## NbC$_3$ (I4/mmm)
ML-r2SCAN, quasi-harmonic to first order results
r²SCAN orientation-averaged coefficient of linear thermal expansion at 300 K: 6.6 ppm/K